{"compound": "monoclinic Li₆Ca₃MgP₂N₈", "space_group": "Pm, monoclinic", "method": "ML-hybrid DFT (HSE06)", "estimated bandgap [eV]": 3.72}
{"compound": "orthorhombic Sr₃VO₆", "space_group": "Cmc2₁, orthorhombic", "method": "ML-hybrid DFT (HSE06)", "estimated bandgap [eV]": 1.76}